Properties predicted by machine learning for possibly hypothetical materials

formula; space group; system; method; remark; result
Ru₃Ga₂Mn₉TiBa₃; I4mm, #107; -; ML-r²SCAN; -; ħω_p 1.90 eV
Ca₂SrRb₃Cl₉; Cm, #8; -; ML-r2SCAN+rVV10; -; effective mass of a hole (m*h) 5.2 m0
gallium oxide; R3m, #160; Sn_Ga center; ML-r2SCAN with HSE06 band edges; further charges may be stable; transition level ε(0/−1) measured from the VBM 4.10 eV
film of CsCl(110) on Sm₂O₂Te(102); -; -; ML-r2SCAN+rVV10 with HSE06 band edges; 4f levels left out; valence band offset of CsCl with respect to Sm₂O₂Te -3.79 eV
PbScAlS4; C2/m; -; ML-GW (G0W0 from r2SCAN); -; predicted band gap 3.00 eV
scandium tantalate; Pbcn, #60; neutral V_O center, O-rich chemical potentials; ML-r²SCAN; -; E_f 6.76 eV
HfIr₃(100) grown on NaBr(100); -; -; ML-r2SCAN+rVV10; this method failed a lab check; ideal work of separation 0.78 J m-2
KSi3As3; Pbam; interstitial As; ML-HSE; further charges may be stable; transition level ε(+1/0) measured from the VBM 0.72 eV
Zn in Al at 500 K; -; -; ML-r²SCAN; -; ΔG_seg at grain boundaries -0.16 eV
a-As-Te-Si-Se (33 at.% Te, 23 at.% Si and 7 at.% Se, balance As); -; -; an ML model of a learned potential; -; mass per unit volume 4.35 g/cm3
a-Hf-Sr-Al-O (cation ratio Hf:Sr:Al = 77:14:9); -; -; ML-r2SCAN+rVV10; a learned potential made the glass; elastic modulus 129 GPa
PtMg₂La₂; Cmm2, #35; -; ML-r²SCAN; -; elastic shear modulus 18.3 GPa
In solute in Ta at 700 K; -; -; ML-r²SCAN; -; ΔG_seg at grain boundaries -0.35 eV
β-AlGa₀.₇₅In₀.₂₅O₃–β-In₀.₅Al₁.₅O₃ heterointerface on a (010) β-Ga₂O₃ substrate; -; -; an ML model of a dielectric-dependent hybrid + spin-orbit coupling; this method failed a lab check; valence band offset of β-AlIn₀.₂₅Ga₀.₇₅O₃ with respect to β-Al₁.₅In₀.₅O₃ 0.15 eV
a-Sb-In-Ge (29 at.% In and 20 at.% Ge, balance Sb); -; -; ML-r2SCAN+rVV10; a learned potential made the glass; density (d) 6.23 g/cm3
Pt solute in W at 600 K; -; -; ML-r²SCAN; -; ΔG_seg at grain boundaries -1.75 eV